1. Fm-3m BaO(100) on P-3m1 SnSe2(0001): ML-r2SCAN+rVV10 with HSE06 band edges valence offset (film less substrate) 0.37 eV
2. amorphous Si<sub>0.72</sub>La<sub>0.22</sub>Mg<sub>0.06</sub>O<sub>x</sub>: ML-r2SCAN (remark: a learned potential made the glass) formation energy -3.10 eV/atom
3. Pb(111) on Zr-ended SrZrO3(010) (orthorhombic perovskite structure): ML-r2SCAN+rVV10 (remark: this method failed a lab check) work of separation 0.57 J/m²
4. Na<sub>3</sub>Bi<sub>2</sub>TeOF<sub>13</sub> [P-1, no. 2], temp. 300 K: ML-r2SCAN isotopically pure lattice thermal conductivity 0.81 W/(m K)
5. RuAl(110) contact to 1L ZrSe<sub>3</sub>: ML-r2SCAN+rVV10 with HSE06 band edges (remark: this method failed a lab check) electron barrier 0.17 eV
6. InS [Pnnm, no. 58], P<sub>S</sub>, growth conditions giving the lowest defect formation energy: ML-r2SCAN with HSE06 band edges (remark: further charges may be stable) formation energy with Fermi level in mid gap 1.10 eV
7. tetragonal InGaP<sub>2</sub>(100) [zincblende (110)] deposited on tetragonal AlInAs<sub>2</sub>(100) [zincblende (110)]: ML-r2SCAN+rVV10 with HSE06 band edges valence offset (film less substrate) -0.16 eV
8. Ni<sub>2</sub>CoRu<sub>3</sub>Ga<sub>4</sub> [P-4m2, no. 115]: ML-r2SCAN bulk modulus 205 GPa
9. amorphous Nb–Ge–Se (13 at.% Nb, 20 at.% Ge and 67 at.% Se): ML-r2SCAN (remark: a learned potential made the glass) static dielectric constant 9.9
10. Sm<sub>2</sub>MgGeO<sub>6</sub> [R3, no. 146]: ML-r2SCAN (remark: 4f levels left out) estimated band gap 5.08 eV
11. Mg<sub>2</sub>Ga<sub>2</sub>Se<sub>5</sub> [P-3m1, no. 164]: ML-r2SCAN formation energy -1.04 eV per atom
12. cubic ZrIr<sub>3</sub>(110)/B1 CdO(100): ML-r2SCAN+rVV10 with HSE06 band edges (remark: this method failed a lab check) electron barrier -0.99 eV
13. Ca<sub>3</sub>Al<sub>2</sub>Sb<sub>4</sub> [Pnnm, no. 58]: ML-r2SCAN and r2SCAN+rVV10 electronic permittivity 10.6
14. B24H32N6O2Cl4 [P-1]: ML-r2SCAN+rVV10 electron effective mass 8.9 electron masses
15. CaFePuO<sub>6</sub> [P-1, no. 2], neutral V<sub>Fe</sub>, Fe-rich conditions: ML-r2SCAN+U formation energy 7.37 eV
16. OsO2 on SiGe(110): ML-r2SCAN with HSE06 band edges (remark: this method failed a lab check) electron barrier 0.59 eV
17. Mg<sub>2</sub>IrGe<sub>2</sub> [P4/mbm, no. 127]: ML-r2SCAN estimated band gap 0.00 eV
18. amorphous As–Sb–Te (37 at.% As, 14 at.% Sb and 49 at.% Te): an ML model of a learned potential density 5.57 g/cm³
19. In2TiO5 [Pnma], Sb on In's site, in the growth that favours it most: ML-r2SCAN with HSE06 band edges (remark: further charges may be stable) formation energy with Fermi level in mid gap -1.44 eV
20. amorphous Sn<sub>0.42</sub>W<sub>0.31</sub>Si<sub>0.27</sub>O<sub>x</sub>: ML-r2SCAN (remark: a learned potential made the glass) static dielectric constant 9.1
21. In<sub>0.0625</sub>Ga<sub>0.9375</sub>As/In<sub>0.125</sub>Al<sub>0.25</sub>Ga<sub>0.625</sub>As, (001) orientation, at the in-plane lattice constant of GaSb: ML-HSE06 + SOC (remark: this method failed a lab check) hole barrier from the first layer into the second 0.15 eV
22. SmZrF<sub>7</sub> [P2<sub>1</sub>, no. 4]: ML-r2SCAN static dielectric constant 7.3
23. Al<sub>4</sub>C<sub>2</sub>SeS [P3m1, no. 156], C<sub>i</sub> diffusion, ion charge: 1, path: the easiest: ML-HSE06 on a learned potential's paths migration barrier 1.28 eV
24. V<sub>3</sub>Si/β-Ga<sub>2</sub>O<sub>3</sub>(100) interface: ML-r2SCAN interface energy -0.08 J/m²